Surrogate-model predictions for known or invented materials (not simulated directly)

| Crystal | Symmetry | System | Functional | Remark | Result |
|---|---|---|---|---|---|
| ZnGeAs2 | I-42d | Ge and Zn on each other's sites, charge: 0 | ML-r2SCAN+rVV10 | - | site-exchange energy for two neighboring atoms 0.90 eV |
| MgB2 on CdZnTe2(001) | - | - | ML-r²SCAN | - | γ_int 0.58 J m-2 |
| Ba2Sr6Ni2As9 | P-31m, #162 | - | ML-r2SCAN+rVV10 | - | intraband plasma frequency 1.78 eV |
| NbMnPd14 | P4/mmm, #123 | (103) surface plane | ML-r²SCAN | - | γ_surf 1.73 J m-2 |
| orthorhombic Mo2C (010)/cubic InAs (110) interface | - | - | ML-r2SCAN+rVV10 with HSE06 band edges | this method failed a lab check | n-type Schottky barrier height -0.33 eV |
| Ti2AgAl2 | P4/mbm, #127 | (211) surface plane | ML-GGA-PBEsol | - | workfunction 4.26 eV |
| a-Si0.78B0.22O1.52N0.25 | - | - | ML-r²SCAN | a learned potential made the glass | low-frequency dielectric constant 4.09 |
| Na2GeHTe3O12F | Cm, #8 | - | ML-r²SCAN | - | effective mass of a hole (m*_h) 3.9 m_e |
| a-La2O3–ZrO2 (86.9 mol% La2O3, 13.1 mol% ZrO2) | - | - | ML-r²SCAN | a learned potential made the glass | low-frequency dielectric constant 26.8 |
| NaGaSiO4 | R3, #146 | point defect O_i | ML-HSE | further charges may be stable | ε(1+/0) − E_v 1.17 eV |
| K4CeY3S8 | R-3m, #166 | (0001) surface plane | ML-r2SCAN+rVV10 | - | ionization potential (IP) 1.21 eV |
| Ti0.7Sc0.3O1.85–Si interface | - | - | ML-r2SCAN with hybrid band edges | a learned potential made the glass; this method failed a lab check | conduction-band offset ΔE_c (barrier for electrons) 0.27 eV |
| Cs6As4C9 | P-1, #2 | - | ML-r²SCAN | - | conduction-band effective mass 1.36 m_e |
| Ti (titanium) | P63/mmc, #194 | dilute Cu impurity | ML-r²SCAN | - | solution energy E_sol (elemental solute reference) 0.38 eV |
| SbTeAsIr2S | R3m | - | ML-r2SCAN, quasi-harmonic to first order | - | r²SCAN orientation-averaged coefficient of linear thermal expansion at 300 K 7.0 ×10⁻⁶ K⁻¹ |
| Zr3MoN6 | P21/m, #11 | - | ML-HSE | - | clamped-ion dielectric permittivity ε(∞) 9.2 |